Within ML-HSE06, Se-site N in Th₂Se₅ (space group Pbcn) (remark: further charges may be stable) is found to have a transition level above valence band (0/-1) of 0.0 eV. O-site Cl in Sr(NO₃)₂ (space group Pa3̄) was studied in ML-HSE06 (remark: further charges may be stable), where its transition level above valence band (0/-1) equals 3.1 eV. Se-site N in RhSbSe (space group P2₁3) was studied in ML-r2SCAN with HSE06 band edges (remark: further charges may be stable), where its transition level above valence band (0/-1) equals 0.6 eV. A Se vacancy defect in Tc₂GeSe₃S₃ (space group P3̄m1) was studied in ML-HSE06 (remark: further charges may be stable), where its transition level above valence band (0/-1) equals 0.8 eV. Ba-site K in Ba₂SrWO₆ (space group R3̄) was studied in ML-r2SCAN with HSE06 band edges (remark: further charges may be stable), where its transition level above valence band (0/-1) equals 1.1 eV. S-site Br in BaS₂ (space group C2/c) was studied in ML-HSE06 (remark: further charges may be stable), where its transition level above valence band (0/-1) equals 1.7 eV. Within ML-DD-RSH-CAM, Mg-site Li in MgCdSn₂As₄ (space group I4̄) (remark: further charges may be stable) is found to have a transition level above valence band (0/-1) of 0.0 eV. An Y-on-Ge antisite defect in YGeNbO₆ (space group P2₁/c) was studied in ML-HSE06 (remark: further charges may be stable), where its transition level above valence band (0/-1) equals 1.0 eV. As vacancy in ThOs4As12 (space group Im-3) was studied in ML-HSE06 (remark: further charges may be stable), where its transition level above valence band (0/-1) equals 0.2 eV. Be-site Li in Be₃Te₂Se (space group Cc) was studied in ML-HSE06 (remark: further charges may be stable), where its transition level above valence band (0/-1) equals 0.1 eV. Ge-site Al in Cu₂CdGeTe₄ (space group I4̄2m) was studied in ML-HSE06 (remark: further charges may be stable), where its transition level above valence band (0/-1) equals 0.0 eV. Within ML-r2SCAN with HSE06 band edges, Si-site B in Si₂ON₂ (space group Cmc2₁) (remark: further charges may be stable) is found to have a transition level above valence band (0/-1) of 1.5 eV. A Ga-on-Te antisite defect in AgGaTe₂ (space group I4̄2d) was studied in ML-HSE06 (remark: further charges may be stable), where its transition level above valence band (0/-1) equals 0.6 eV. Within ML-r2SCAN with HSE06 band edges, Al-site Zn in Li₂AlIO₆ (space group R3) (remark: further charges may be stable) is found to have a transition level above valence band (0/-1) of 1.6 eV. Within ML-DD-RSH-CAM, Zn-site Li in Zn₂Ge₂AsP₃ (space group C2) (remark: further charges may be stable) is found to have a transition level above valence band (0/-1) of 0.0 eV. N on O's site in BaGe2O5 (space group Cmce) was studied in ML-HSE06 (remark: further charges may be stable), where its transition level above valence band (0/-1) equals 1.7 eV.